Estimates, from a fitted model

For each compound: ML-estimated formation enthalpy [eV/atom]; ML-estimated total thermal conductivity [W/(m K)]; ML-estimated Debye temperature θ_D [kelvin]; ML-estimated melting temperature T_m [K]
Na2.8Y0.97Nb0.03Cl6: -2.3, 1.3, 238, 840
Br6 Cs2 Gd1 K1 (Fm-3m, cubic): -2.2, 0.64, 131, 1000
Cd1 F6 Rb4: -2.8, 1.1, 227, 1100
Al15 Si4: -0.03, 80, 422, 840
Rh5 Sn3 (I4/mcm, tetragonal): -0.48, 12, 295, 1700
As2 Ga1 Li3: -0.69, 4.8, 386, 1300
F1 Pb1 S3 Sb1 Sr1: -1.4, 0.72, 211, 1100
Cl1 H1 Mg1: -1.3, 5.0, 365, 870
F8 Ge1 Mn2: -2.8, 2.0, 371, 960
As2 Ca1 Mn2 O8: -2.1, 2.1, 415, 1400
CsAgF2: -2.0, 0.69, 160, 770
SrC2N3: -0.56, 3.8, 339, 1100
Cu7 Zr2: -0.16, 26, 319, 1300
Ce0.02Cl6K2Lu0.98Na: -2.4, 1.2, 213, 980
Er1 La3 Pr1 S12 Yb3: -2.3, 1.0, 276, 1800
Y0.84H0.16B5.7: -0.40, 39, 723, 2500